Estimated by a model fitted to DFT

P4/nmm HfSiS(001) on P-3m1 MgAl2C2(0001) | ML-predicted r2SCAN+rVV10 (remark: this method failed a lab check: work of separation) | work of separation W_sep 0.56 J/m2